Task: estimate the ML-r2SCAN result for NdSnS (space group P2<sub>1</sub>/c, monoclinic).
Answer: effective hole mass along the crystallographic c axis 0.72 mₑ

Task: estimate the ML-r2SCAN+U result for Cd2FeAsO6 (space group R3).
Answer: effective hole mass along the crystallographic c axis 4.6 mₑ